ML-r2SCAN+rVV10 predicts that amorphous Al83Ta12Y5 oxide (remark: a learned potential made the glass) has a formation energy E_f of -3.23 eV per atom. ML-r2SCAN+rVV10 with HSE06 band edges predicts that the Sb (01-12)/GaSe monolayer contact (remark: this method failed a lab check) has an n-SBH of 0.86 eV. ML-r²SCAN predicts that Ba3Ra9SrCa3Nb8O36 (P-3m1) has a hole effective mass of 3.5 m_e. ML-r2SCAN+rVV10 with HSE06 band edges gives a film of Bi2MoO6 (110) on MgTi2O5 (001) a valence band offset E_v(Bi2MoO6) − E_v(MgTi2O5) of 0.28 eV. ML-r2SCAN+rVV10 gives amorphous C87Si7N6 at 3.321 g/cm³ (remark: a learned potential made the glass) a Young's modulus (Y) of 653 GPa. ML-r2SCAN+rVV10 with HSE06 band edges predicts that the Al (001)–ZnWO4 (010) interface has an n-SBH of 0.27 eV. ML-r2SCAN+rVV10 gives LiI·H2O (Pmma) a hole effective mass of 1.07 m_e. ML-r²SCAN gives RuSb (Pm-3m) an orientation-averaged linear expansion coefficient α(300 K) of 13.7 ppm/°C. ML-HSE06 + spin-orbit coupling predicts that ZnS0.125Te0.875/Hg0.4375Mg0.5625S on MgS0.5Se0.5(001) (remark: this method failed a lab check) has a valence band offset E_v(ZnS0.125Te0.875) − E_v(Hg0.4375Mg0.5625S) of 1.49 eV. ML-r2SCAN+rVV10 predicts that Br6Na3Sc (P-31c) (remark: without LO-TO splitting) has a highest phonon wavenumber at q = 0 (without LO–TO splitting) of 268 cm-1. ML-r2SCAN+rVV10 predicts that amorphous P45Si29Hf26 oxide (remark: a learned potential made the glass) has a volumetric mass density of 3.78 g/cc. ML-r2SCAN with HSE06's shift predicts that melt-quenched amorphous Zr21.7Si11.7O66.7 (remark: a learned potential made the glass; this method failed a lab check) has a predicted E_Tauc of 5.37 eV. ML-r2SCAN+U predicts that CaCo2Nd2O12Si3 (C2) has a rigidity modulus of 61 GPa. ML-r2SCAN+rVV10 predicts that TlBiSe2 (thallium bismuth diselenide) (P63/mmc) has a formation energy per atom of -0.49 eV per atom. ML-r²SCAN gives amorphous La37Si35Y28 oxide (remark: a learned potential made the glass) a predicted bandgap energy with band tails included of 4.43 eV. ML-r2SCAN+rVV10, averaged at 300 K predicts that MgO9Pb2Ti3 (P4/mmm) has an average effective mass of holes of 0.76 m_e.